Estimated by a model fitted to DFT

surrogate r²SCAN+rVV10 run on Pmmn Cu3Sn(001) on P63/mmc LiO(10-10) (remark: this method failed a lab check: work of separation) finished: work of separation = 0.49 J/m²
surrogate r²SCAN+rVV10 run on Fm-3m La(111) on I4/mmm Hf3Te2(001) finished: work of separation = 1.34 J/m²